Estimates from a network trained on simulations for real and hypothetical materials

According to an ML model of the study of adsorption in HSE06 (starting from r²SCAN's structures), the (001) surface plane of tetragonal BaNi9Sn4 (space group I4/mcm) has a HSE06 adsorption energy of CO of -1.90 eV.